an ML model of a dielectric-dependent hybrid + spin-orbit coupling predicts that the interface of Ba0.5Pb0.5TiO3 with NaSbO3 on SrTiO3(001) (remark: this method failed a lab check) has an E_c(NaSbO3) - E_c(Ba0.5Pb0.5TiO3) of -1.0 eV.

an ML model of a dielectric-dependent hybrid + spin-orbit coupling gives the interface of β-Al0.75Ga1.25O3 with β-Al1.5In0.5O3 on β-Al0.25Ga1.75O3(001) (remark: this method failed a lab check) an E_c(β-Al1.5In0.5O3) - E_c(β-Al0.75Ga1.25O3) of 0.1 eV.

an ML model of a dielectric-dependent hybrid + spin-orbit coupling gives PbHfO3/LaIn0.25Lu0.75O3 on KNbO3(001) (remark: this method failed a lab check) an E_c(LaIn0.25Lu0.75O3) - E_c(PbHfO3) of 2.9 eV.

an ML model of a dielectric-dependent hybrid + spin-orbit coupling predicts that the interface of PbHfO3 with Sr0.5Pb0.5ZrO3 on LaInO3(001) (remark: this method failed a lab check) has an E_c(Sr0.5Pb0.5ZrO3) - E_c(PbHfO3) of 1.0 eV.

an ML model of a dielectric-dependent hybrid + spin-orbit coupling gives β-Al0.75In0.5Ga0.75O3/β-AlIn0.5Ga0.5O3 on β-Al0.5Ga1.5O3(010) (remark: this method failed a lab check) an E_c(β-AlIn0.5Ga0.5O3) - E_c(β-Al0.75In0.5Ga0.75O3) of 0.1 eV.

an ML model of a dielectric-dependent hybrid + spin-orbit coupling predicts that β-In0.5Ga1.5O3/β-In0.25Ga1.75O3 on β-AlIn0.25Ga0.75O3(010) (remark: this method failed a lab check) has an E_c(β-In0.25Ga1.75O3) - E_c(β-In0.5Ga1.5O3) of 0.3 eV.

an ML model of a dielectric-dependent hybrid + spin-orbit coupling predicts that the interface of β-AlIn0.25Ga0.75O3 with β-Al0.5In0.25Ga1.25O3 on β-AlGaO3(001) (remark: this method failed a lab check) has an E_c(β-Al0.5In0.25Ga1.25O3) - E_c(β-AlIn0.25Ga0.75O3) of -0.4 eV.

an ML model of a dielectric-dependent hybrid + spin-orbit coupling predicts that the interface of β-AlIn0.25Ga0.75O3 with β-Al1.5In0.5O3 on β-Bi2O3(010) (remark: this method failed a lab check) has an E_c(β-Al1.5In0.5O3) - E_c(β-AlIn0.25Ga0.75O3) of 0.3 eV.

an ML model of a dielectric-dependent hybrid + spin-orbit coupling gives the interface of β-Al1.5Ga0.5O3 with β-Al0.75Ga1.25O3 on β-Al0.75In0.25GaO3(010) (remark: this method failed a lab check) an E_c(β-Al0.75Ga1.25O3) - E_c(β-Al1.5Ga0.5O3) of -0.7 eV.

an ML model of a dielectric-dependent hybrid + spin-orbit coupling predicts that the interface of β-Al0.25Ga1.75O3 with β-Ga2O3 on β-Al1.25Ga0.75O3(−201) (remark: this method failed a lab check) has an E_c(β-Ga2O3) - E_c(β-Al0.25Ga1.75O3) of -0.2 eV.

an ML model of a dielectric-dependent hybrid + spin-orbit coupling predicts that the interface of PbZr0.5Hf0.5O3 with Sr0.5Pb0.5ZrO3 on Ba0.5Pb0.5HfO3(001) (remark: this method failed a lab check) has an E_c(Sr0.5Pb0.5ZrO3) - E_c(PbZr0.5Hf0.5O3) of 0.9 eV.

an ML model of a dielectric-dependent hybrid + spin-orbit coupling predicts that the interface of SrHfO3 with CaSnO3 on LaAl0.5Ga0.5O3(001) (remark: this method failed a lab check) has an E_c(CaSnO3) - E_c(SrHfO3) of -1.4 eV.

an ML model of a dielectric-dependent hybrid + spin-orbit coupling gives the interface of PbZr0.75Sn0.25O3 with BaZr0.5Sn0.5O3 on SrHf0.75Ti0.25O3(001) (remark: this method failed a lab check) an E_c(BaZr0.5Sn0.5O3) - E_c(PbZr0.75Sn0.25O3) of 2.3 eV.

an ML model of a dielectric-dependent hybrid + spin-orbit coupling gives the interface of BaZr0.5Ti0.5O3 with K0.5Na0.5NbO3 on Ba0.5Sr0.5TiO3(001) (remark: this method failed a lab check) an E_c(K0.5Na0.5NbO3) - E_c(BaZr0.5Ti0.5O3) of -1.0 eV.

an ML model of a dielectric-dependent hybrid + spin-orbit coupling predicts that Sr0.5Pb0.5SnO3/Sr0.5Pb0.5Hf0.25Ti0.75O3 on SrHf0.25Ti0.75O3(001) (remark: this method failed a lab check) has an E_c(Sr0.5Pb0.5Hf0.25Ti0.75O3) - E_c(Sr0.5Pb0.5SnO3) of -0.3 eV.

an ML model of a dielectric-dependent hybrid + spin-orbit coupling gives the interface of β-Ga2O3 with β-Al1.25Ga0.75O3 on β-Al0.75In0.5Ga0.75O3(001) (remark: this method failed a lab check) an E_c(β-Al1.25Ga0.75O3) - E_c(β-Ga2O3) of 1.0 eV.

an ML model of a dielectric-dependent hybrid + spin-orbit coupling predicts that the interface of β-Al1.25In0.5Ga0.25O3 with β-Ga2O3 on β-AlGaO3(−201) (remark: this method failed a lab check) has an E_c(β-Ga2O3) - E_c(β-Al1.25In0.5Ga0.25O3) of -0.5 eV.

an ML model of a dielectric-dependent hybrid + spin-orbit coupling predicts that the interface of PbZr0.25Ti0.75O3 with Na0.5Ag0.5TaO3 on BaTi0.75Ge0.25O3(001) (remark: this method failed a lab check) has an E_c(Na0.5Ag0.5TaO3) - E_c(PbZr0.25Ti0.75O3) of 0.5 eV.

an ML model of a dielectric-dependent hybrid + spin-orbit coupling gives the interface of AgTaO3 with KNbO3 on SrTiO3(001) (remark: this method failed a lab check) an E_c(KNbO3) - E_c(AgTaO3) of -0.9 eV.

an ML model of a dielectric-dependent hybrid + spin-orbit coupling gives the interface of SrHf0.5Sn0.5O3 with Ba0.5Ca0.5HfO3 on LaScO3(001) (remark: this method failed a lab check) an E_c(Ba0.5Ca0.5HfO3) - E_c(SrHf0.5Sn0.5O3) of -0.6 eV.

an ML model of a dielectric-dependent hybrid + spin-orbit coupling gives the interface of β-Al0.75Ga1.25O3 with β-AlGaO3 on β-Al0.25Ga1.75O3(010) (remark: this method failed a lab check) an E_c(β-AlGaO3) - E_c(β-Al0.75Ga1.25O3) of 0.3 eV.

an ML model of a dielectric-dependent hybrid + spin-orbit coupling predicts that the interface of Ba0.5Sr0.5ZrO3 with SrSn0.75Ti0.25O3 on LaAl0.75Sc0.25O3(001) (remark: this method failed a lab check) has an E_c(SrSn0.75Ti0.25O3) - E_c(Ba0.5Sr0.5ZrO3) of -0.1 eV.

an ML model of a dielectric-dependent hybrid + spin-orbit coupling gives the interface of β-In0.25Ga1.75O3 with β-AlIn0.25Ga0.75O3 on β-Ga2O3(−201) (remark: this method failed a lab check) an E_c(β-AlIn0.25Ga0.75O3) - E_c(β-In0.25Ga1.75O3) of 0.7 eV.

an ML model of a dielectric-dependent hybrid + spin-orbit coupling gives the interface of LaScO3 with LaAl0.5Y0.5O3 on CaZr0.25Hf0.75O3(001) (remark: this method failed a lab check) an E_c(LaAl0.5Y0.5O3) - E_c(LaScO3) of 0.5 eV.

an ML model of a dielectric-dependent hybrid + spin-orbit coupling predicts that the interface of SrHfO3 with Y0.5Bi0.5Sc0.25In0.75O3 on PrGaO3(001) (remark: this method failed a lab check) has an E_c(Y0.5Bi0.5Sc0.25In0.75O3) - E_c(SrHfO3) of -0.8 eV.

an ML model of a dielectric-dependent hybrid + spin-orbit coupling predicts that the interface of PbZr0.75Ti0.25O3 with SrZrO3 on PrScO3(001) (remark: this method failed a lab check) has an E_c(SrZrO3) - E_c(PbZr0.75Ti0.25O3) of 1.4 eV.

an ML model of a dielectric-dependent hybrid + spin-orbit coupling predicts that the interface of PbTiO3 with AgTaO3 on Ba0.5Pb0.5SnO3(001) (remark: this method failed a lab check) has an E_c(AgTaO3) - E_c(PbTiO3) of 0.4 eV.

an ML model of a dielectric-dependent hybrid + spin-orbit coupling gives β-Al0.5In0.25Ga1.25O3/β-Al0.5In0.5GaO3 on β-Al0.75Ga1.25O3(−201) (remark: this method failed a lab check) an E_c(β-Al0.5In0.5GaO3) - E_c(β-Al0.5In0.25Ga1.25O3) of -0.2 eV.

an ML model of a dielectric-dependent hybrid + spin-orbit coupling gives the interface of SrGeO3 with SrZrO3 on LaAlO3(001) (remark: this method failed a lab check) an E_c(SrZrO3) - E_c(SrGeO3) of 2.9 eV.

an ML model of a dielectric-dependent hybrid + spin-orbit coupling gives PbHf0.75Sn0.25O3/K0.5Ag0.5Ta0.25Nb0.75O3 on LaScO3(001) (remark: this method failed a lab check) an E_c(K0.5Ag0.5Ta0.25Nb0.75O3) - E_c(PbHf0.75Sn0.25O3) of -1.0 eV.

an ML model of a dielectric-dependent hybrid + spin-orbit coupling gives the interface of NaNbO3 with PbHf0.25Ge0.75O3 on LaSc0.25In0.75O3(001) (remark: this method failed a lab check) an E_c(PbHf0.25Ge0.75O3) - E_c(NaNbO3) of 0.4 eV.

an ML model of a dielectric-dependent hybrid + spin-orbit coupling gives the interface of Sr0.5Pb0.5SnO3 with NaSbO3 on NdGaO3(001) (remark: this method failed a lab check) an E_c(NaSbO3) - E_c(Sr0.5Pb0.5SnO3) of -1.4 eV.